Machine-learning estimates, not calculations

Q: What does ML-r²SCAN+rVV10 give for Pm-3m TbHg(111)/Fm-3m Co2FeAl(111)?
A: The work of separation per unit area is 3.4 J m-2.